# Output of a DFT surrogate (not first-principles results)

Q: What does ML-r2SCAN+rVV10 give for Ru(0001) on a ζ-Fe2N-type Mo2C(101) substrate (remark: this method failed a lab check)?
A: The interface separation energy is 4.55 J m⁻².

Q: What does ML-r2SCAN+rVV10 give for CuAu(101) on an A-type sesquioxide-type La2O3(0001) substrate (remark: this method failed a lab check)?
A: The interface separation energy is 0.91 J m⁻².

Task: estimate the ML-r2SCAN+rVV10 result for Cu(001) on an antifluorite-type Na2O(111) substrate (remark: this method failed a lab check).
Answer: interface separation energy 0.54 J m⁻²

Q: What does ML-r2SCAN+rVV10 give for CuAu(101) on a CuAl2-type W2B(101) substrate (remark: this method failed a lab check)?
A: The interface separation energy is 3.63 J m⁻².

Q: What does ML-r2SCAN+rVV10 give for Sb(0001) on an olivine-type BeAl2O4(100) substrate (remark: this method failed a lab check)?
A: The interface separation energy is 0.54 J m⁻².

Q: What does ML-r2SCAN+rVV10 give for CoAl(110) on a rutile-type IrO2(101) substrate (remark: this method failed a lab check)?
A: The interface separation energy is 3.34 J m⁻².

Task: estimate the ML-r2SCAN+rVV10 result for Ni(111) on an α-MoB-type MoB(112) substrate (remark: this method failed a lab check).
Answer: interface separation energy 4.51 J m⁻²

Task: estimate the ML-r2SCAN+rVV10 result for Tl(0001) on ScPO4(100) (zircon structure) (remark: this method failed a lab check).
Answer: interface separation energy 0.39 J m⁻²

Q: What does ML-r2SCAN+rVV10 give for CuAu(101) on ZrO2(110) (polar orthorhombic hafnia structure) (remark: this method failed a lab check)?
A: The interface separation energy is 1.18 J m⁻².

Task: estimate the ML-r2SCAN+rVV10 result for Ni(001) on Sc2Si2O7(111) (thortveitite structure) (remark: this method failed a lab check).
Answer: interface separation energy 1.30 J m⁻²

Q: What does ML-r2SCAN+rVV10 give for Au(111) on Ti5Si3(10−10) (Mn5Si3 structure) (remark: this method failed a lab check)?
A: The interface separation energy is 3.17 J m⁻².

Q: What does ML-r2SCAN+rVV10 give for Pt(001) on MoO3(100) (molybdite structure) (remark: this method failed a lab check)?
A: The interface separation energy is 0.69 J m⁻².